AuMnCs2H6 (space group I4/mmm) by ML-r2SCAN → mh (∥ ab) 4 m_e
Ca2Tl3Cl7 (space group I4/mmm) by ML-r²SCAN+U+rVV10 → mh (∥ ab) 2.3 m_e
SrCu2SiS4 (space group I-42m) by ML-r2SCAN → mh (∥ ab) 0.7 m_e
MgGaAlSe4 (space group I-4) by ML-r²SCAN+rVV10 → mh (∥ ab) 1.6 m_e
PaFrBr6 (space group R-3m) by ML-r²SCAN+U → mh (∥ ab) 1.9 m_e
Na2K4NP (space group P-6m2) by ML-r²SCAN+rVV10 → mh (∥ ab) 3.1 m_e
Zr3ThSe8 (space group R-3m) by ML-r²SCAN+rVV10 → mh (∥ ab) 0.8 m_e
Rb3Ta3Ga2N8 (space group I41/a) by ML-r2SCAN → mh (∥ ab) 3.1 m_e
Rb3CoAs2O6 (space group P-3m1) by ML-r²SCAN+U → mh (∥ ab) 3 m_e
Y2MnSnO6 (space group R-3) by ML-r²SCAN+U → mh (∥ ab) 2.6 m_e
NbCoMg2O6 (space group R3) by ML-r²SCAN+U → mh (∥ ab) 5 m_e
PdRaF6 (space group R-3m) by ML-r2SCAN → mh (∥ ab) 5 m_e
Mg3P2 (space group P-3m1) by ML-r2SCAN → mh (∥ ab) 1.8 m_e
InTa3P6O24 (space group R3) by ML-r2SCAN → mh (∥ ab) 15 m_e
Ga3Pb3AsGe2O14 (space group P321) by ML-r2SCAN → mh (∥ ab) 4 m_e
Mo2VAlO8 (space group P-3m1) by ML-r²SCAN+U → mh (∥ ab) 5 m_e
FeAsO3 (space group R-3) by ML-r²SCAN+U → mh (∥ ab) 3 m_e
Mg2KCsAs2 (space group P4mm) by ML-r²SCAN+rVV10 → mh (∥ ab) 0.5 m_e
TaLaCa2O6 (space group R-3) by ML-r2SCAN → mh (∥ ab) 2.7 m_e
HfSrAs2Se2O6 (space group P-3) by ML-r2SCAN → mh (∥ ab) 2.0 m_e
Ca3SrRaBa3Br16 (space group I4/mmm) by ML-r²SCAN+rVV10 → mh (∥ ab) 2.1 m_e
SrK2O2 (space group P-3m1) by ML-r²SCAN+rVV10 → mh (∥ ab) 5 m_e
K4SIBr (space group I4mm) by ML-r²SCAN+rVV10 → mh (∥ ab) 2.0 m_e
GeOF2 (space group P4/mmm) by ML-r2SCAN → mh (∥ ab) 2.8 m_e
Cu2MgSe2 (space group R-3m) by ML-r2SCAN → mh (∥ ab) 0.7 m_e
Cd2SF2 (space group I4/mmm) by ML-r2SCAN → mh (∥ ab) 1.2 m_e
Mg3(BS3)2 (space group R-3c) by ML-r2SCAN → mh (∥ ab) 1.4 m_e
YN5H27In3 (space group P63) by ML-r²SCAN+rVV10 → mh (∥ ab) 5 m_e
KPuF6 (space group R-3) by ML-r2SCAN → mh (∥ ab) 32 m_e
CdTlRbTe2 (space group I-4m2) by ML-r²SCAN+rVV10 → mh (∥ ab) 0.7 m_e
Ti3HfO8 (space group R-3m) by ML-r²SCAN+rVV10 → mh (∥ ab) 2.1 m_e
MnPbSO6 (space group P312) by ML-r²SCAN+U → mh (∥ ab) 1.1 m_e